Every entry in this file is a machine-learned estimate of what the listed functional would return, not a calculated or measured result. Some random noise has been added.

With the ML-predicted r²SCAN functional, the segregation energy (dopant energy at the best interface site minus that inside the semiconductor) for an interface between Ca₅Ge₃ (relaxed from COD 1525750) and Si(110) containing the H_i defect (remark: an idealized interface) works out to -1.5 eV.
Modelling Se on a host lattice site at the plane of contact between Ba and Si(001) (remark: an idealized interface) with ML-predicted r²SCAN, one finds that the best-site segregation energy is -2.0 eV.
Using ML-predicted r²SCAN, we find that the dopant segregation energy (positive if the dopant prefers the semiconductor interior to every interface site) for Bi occupying one Ge site at the interface of Ge(111) with an overlayer of Ti₂Ga₃ (remark: an idealized interface) is -0.9 eV.
The ML-predicted r²SCAN number for the interfacial segregation energy (energy at the preferred interface site, taking the semiconductor interior as zero) of a single Ru interstitial at the Si(111) face beneath a layer of TiB₂ (remark: an idealized interface) is -1.6 eV.
This section concerns a single Zr interstitial at the interface between Ti₂Ga₃ (relaxed from COD 1522704) and Si(111) (remark: an idealized interface), whose segregation energy (best interface site versus semiconductor bulk, negative values favour pile-up) in ML-predicted r²SCAN is -2.09 eV.
The short answer is that the ML-predicted r²SCAN segregation energy per dopant atom for interstitial vanadium at the junction of Ba and Si(001) (remark: an idealized interface) is about -1.2 eV.
With the ML-predicted r²SCAN functional, the segregation energy per atom (most stable interface position minus a position inside the semiconductor) for the As-on-Ge substitution at the plane of contact between Pt₃Si and Ge(111) (remark: an idealized interface) works out to about -0.5 eV.
For N occupying one Si site at the Si(001) face beneath a layer of Eu (remark: an idealized interface), the interface segregation energy (referenced to the dopant inside the semiconductor, negative if the best interface site attracts it) at the ML-predicted r²SCAN level of theory is -3.6 eV.
For an interstitial B atom where LaZn meets Si(001) (remark: an idealized interface), the ML-predicted r²SCAN interfacial dopant segregation energy is -3.3 eV.
The ML-predicted r²SCAN prediction for the segregation energy (minimum dopant energy over interface sites minus its energy within the semiconductor) of Al occupying one Ge site located at the Ge(001)/Al (fcc) boundary (remark: an idealized interface) is 0.0 eV.
For a system consisting of interstitial Ru where ScSb meets Si(001) (remark: an idealized interface), the ML-predicted r²SCAN minimum segregation energy (interface minus semiconductor interior, at the most favourable site) is -1.9 eV.
